# Estimates from a network trained on simulations for known or invented materials

[ML-r²SCAN] Mn (I-43m), dilute Cu impurity: solution enthalpy referenced to the pure solute element = -0.11 eV
[ML-r²SCAN] InGa7As8 (F-43m), at 300 K: monoisotopic lattice thermal conductivity = 26.2 W m-1 K-1
[ML-r²SCAN+rVV10] Pnna GeAsSe(001) on Pnma CaZrO3(010) (remark: this method failed a lab check): work of separation (WoS) = 0.48 J m⁻²
[ML-r²SCAN] In3AlP4 (I-42m), (102) surface, from the bulk band edges: ionisation energy = 5.58 eV